Machine-learning estimates, not calculations

We ran ML-estimated r²SCAN+rVV10 on hexagonal Mg(0001) grown on rhombohedral TlBiTe$_{2}$(0001) (remark: this method failed a lab check: work of separation) and found that its interfacial work of separation is 0.4 J m⁻².